Machine-learning estimates, not calculations

LuMg(100)/zirconium disilicide (021) was studied in surrogate r2SCAN+rVV10, where its interface separation energy equals 2.94 J/m².
LaRh(111)/rubidium hydride (110) was studied in surrogate r2SCAN+rVV10 (remark: this method failed a lab check: work of separation), where its interface separation energy equals 0.86 J/m².
Within surrogate r2SCAN+rVV10, ScPt$_3$(100)/Ni$_3$Sn$_4$(100) is found to have an interface separation energy of 3.41 J/m².
Within surrogate r2SCAN+rVV10, thallium(0001) on a VSi-ended A15-type trivanadium silicide (001) substrate (remark: this method has passed no lab check, and failed one on pairs that react) is found to have a work of interfacial separation per unit area of 1.89 J/m².
P21212 Pd7Se4(100) on I4/mmm Ba4Sb2O(001) was studied in surrogate r2SCAN+rVV10 (remark: this method failed a lab check: work of separation), where its interface separation energy equals 1.59 J/m².
Within surrogate r2SCAN+rVV10, YIr$_2$(111)/hexagonal molybdenum ditelluride (0001) (remark: this method failed a lab check: work of separation) is found to have an interface separation energy of 1.65 J/m².
Within surrogate r2SCAN+rVV10, rhenium(0001) on a hafnium oxide (001) (baddeleyite type) substrate (remark: this method failed a lab check: a work of adhesion's change between two substrates) is found to have a work of interfacial separation per unit area of 1.6 J/m².
Within surrogate r2SCAN+rVV10, Pm-3m TmIn3(111) on R-3 ScCl3(0001) (remark: this method failed a lab check: work of separation) is found to have an interface separation energy of 0.39 J/m².
V$_6$Si$_5$(010)/magnesium tungstate (110) was studied in surrogate r2SCAN+rVV10 (remark: this method failed a lab check: work of separation), where its interface separation energy equals 2.04 J/m².
Within surrogate r2SCAN+rVV10, Pnma Ru2Si(010) on P63/mmc MnBi(10-10) is found to have an interface separation energy of 2.25 J/m².
copper(111)/rubidium bromide (100) was studied in surrogate r2SCAN+rVV10 (remark: this method failed a lab check: work of separation), where its interface separation energy equals 0.35 J/m².
Im-3m Nb(110) on Im-3m W(100) was studied in surrogate r2SCAN+rVV10, where its interface separation energy equals 5.31 J/m².
Within surrogate r2SCAN+rVV10, TmTl(110)/ruthenium monosilicide (110) (remark: this method failed a lab check: work of separation) is found to have an interface separation energy of 2.95 J/m².
palladium(111)/indium phosphide (111)A was studied in surrogate r2SCAN+rVV10 (remark: this method failed a lab check: work of separation), where its interface separation energy equals 2.79 J/m².
Within surrogate r2SCAN+rVV10, tantalum digermanide (10$\bar{1}$1)/iron rhodium (111) is found to have an interface separation energy of 3.61 J/m².
tantalum diantimonide (20$\bar{1}$)/scandium monosulfide (100) was studied in surrogate r2SCAN+rVV10, where its interface separation energy equals 1.29 J/m².
Pm-3m YZn(111) on C2/m In2Ge2O7(110) was studied in surrogate r2SCAN+rVV10 (remark: this method failed a lab check: work of separation), where its interface separation energy equals 2.69 J/m².
monoclinic molybdenum dioxide (10$\bar{1}$)/aluminum(111) was studied in surrogate r2SCAN+rVV10, where its interface separation energy equals 2.68 J/m².
Within surrogate r2SCAN+rVV10, bismuth(01$\bar{1}$2)/FeAl$_6$(001) is found to have an interface separation energy of 1.27 J/m².
Fd-3m TiW(100) [bcc (100)] on Pm-3m FeNi3(110) was studied in surrogate r2SCAN+rVV10, where its interface separation energy equals 4.74 J/m².
Within surrogate r2SCAN+rVV10, lanthanum nitride (100)/BaMg$_2$P$_2$(0001) is found to have an interface separation energy of 1.31 J/m².
P4/mmm FePd(101) on P4/mmm CuAu(110) was studied in surrogate r2SCAN+rVV10, where its interface separation energy equals 3.03 J/m².
neodymium(0001)/LiPb(11$\bar{2}$0) was studied in surrogate r2SCAN+rVV10, where its interface separation energy equals 1.47 J/m².
ScPt(110)/protactinium(101) was studied in surrogate r2SCAN+rVV10, where its interface separation energy equals 3.22 J/m².
Within surrogate r2SCAN+rVV10, Pt$_2$Ge(10$\bar{1}$0)/RbTmS$_2$(0001) (remark: this method failed a lab check: work of separation) is found to have an interface separation energy of 0.41 J/m².
CoGa(111)/potassium oxide (111) was studied in surrogate r2SCAN+rVV10 (remark: this method failed a lab check: work of separation), where its interface separation energy equals 0.6 J/m².
Fm-3m TbAs(100) on Cmcm V2B3(111) was studied in surrogate r2SCAN+rVV10, where its interface separation energy equals 2 J/m².
Pm-3n Mo3Ga(100) on Fm-3m Pt(100) was studied in surrogate r2SCAN+rVV10, where its interface separation energy equals 5.71 J/m².
SrNbO$_3$(010)/tetraindium triselenide (010) was studied in surrogate r2SCAN+rVV10 (remark: this method failed a lab check: work of separation), where its interface separation energy equals 0.72 J/m².
LaRh(001)/niobium ditelluride (20$\bar{1}$) was studied in surrogate r2SCAN+rVV10, where its interface separation energy equals 1.44 J/m².
titanium diselenide (0001)/sodium yttrium sulfide (0001) was studied in surrogate r2SCAN+rVV10 (remark: this method failed a lab check: work of separation), where its interface separation energy equals 0.33 J/m².
Mg(0001) on Ta2C(01−11) (anti-CdI2 structure) was studied in surrogate r2SCAN+rVV10 (remark: this method has passed no lab check, and failed one on pairs that react), where its work of interfacial separation per unit area equals 2.49 J/m².